amorphous As40Ge34In9Te17 by ML-r2SCAN+rVV10 (remark: a learned potential made the glass) → E-modulus 41 GPa
amorphous Mo48P40Ti12 by ML-r2SCAN (remark: a learned potential made the glass; the modulus is about 15% above a fully relaxed glass's) → E-modulus 186 GPa